## CaTaGe (#129)
ML-DFT-r2SCAN results
elastic modulus c11: 134 GPa

## AlV₆Ga (#38)
ML-DFT-r2SCAN results
DOS at EF with SOC: 0.61 per eV per atom

## Y₇TiO₁₂ (#1)
ML-r²SCAN+U and HSE06 results
maximum thickness-shear-mode (TSM) coupling coefficient k²: 0 %

## La2CrSiS2O12 (P-1)
ML-DFT-r2SCAN results
magnetization M: 0.00 μ_B/atom

## tetragonal CuAu(101)/hexagonal Si₃N₄(101̄0)
ML-r²SCAN+rVV10 results
shortest distance across the interface: 2.0 Å

## AuW₇Ni₄Ti₇Ta₇ (#107)
ML-DFT-r2SCAN results
figure of merit ρ0λ: 14 ×10⁻¹⁶ Ω m²

## cubic ZnGa₂O₄(111)/tetragonal Cu₂CdSnTe₄(101) heterojunction
ML-r²SCAN+rVV10 with HSE06 band edges results
barrier height for electrons going from Cu₂CdSnTe₄ to ZnGa₂O₄: 1.7 eV

## Nb₃SB₂ (#194)
ML-DFT-r2SCAN results
minimum unscreened plasma frequency: 3.7 eV

## ZrSn₂S₆ (#12)
ML-r²SCAN+rVV10 results
ν: 0.25

## Be₃YAs₃ (#148)
ML-DFT-r2SCAN results
electron m* (∥ c): 1.2 m_0

## Ta3N2 (Pmn21)
ML-DFT-r2SCAN results
(ρλ)_max (worst transport axis): 35 ×10⁻¹⁶ Ω m²

## Cr₆Ti₁₂Ca₄Sr₂O₃₉ (#4)
ML-r²SCAN+U results
magnetization M: 0.00 μ_B/atom

## C₈H₁₀Cd₃N₈O₁₀ (#62)
ML-r²SCAN+rVV10 results
ν: 0.34

## CoCu2NiRh12 (Pmm2)
ML-DFT-r2SCAN results
elastic modulus c33: 409 GPa

## AlSi₂P (#122)
ML-DFT-r2SCAN results
h⁺ polaron eff. mass: 0.4 m_0

## interface of InP with Cd₀.₆₈₇₅Mg₀.₃₁₂₅Se₀.₁₂₅Te₀.₈₇₅, pseudomorphic on AlSb(110)
ML-HSE06+SOC results
estimated energy gap of Cd₀.₆₈₇₅Mg₀.₃₁₂₅Se₀.₁₂₅Te₀.₈₇₅: 1.5 eV

## TiY₃Li₃Se₈ (#166)
ML-DFT-r2SCAN results
in-plane electron effective mass m*ab: 1.1 m_0

## Zr₂SiN₄ (#141)
ML-r²SCAN+rVV10 results
estimated direct band gap deformation potential ∂Eg,dir/∂ln V: 0.6 eV

## Cd₄CsAs₃O₁₂ (#9)
ML-r²SCAN+SOC results
band gap Eg including spin-orbit coupling (r2SCAN): 2.5 eV

## Ti15NiIr3 (P-4m2)
ML-DFT-r2SCAN results
longitudinal speed of sound: 5.2 km/s

## Zr12Al7SnPd4 (Cmmm)
ML-DFT-r2SCAN results
elastic modulus c12: 93 GPa

## Pd₂₈Fe₃Zn₉ (#2)
ML-DFT-r2SCAN results
spin polarization of the current: 51 %

## VTeBr2 (P2/m)
ML-r²SCAN+rVV10 results
elastic modulus: 26 GPa

## Ni₁₂Hg₇WC (#173)
ML-r²SCAN+rVV10 results
magnetization M: 0.00 μ_B/atom